Q: What does ML-r2SCAN + spin-orbit coupling give for monoclinic K3Al(PO4)2 (P21, No. 4)?
A: The conduction spin splitting is 0.0 meV.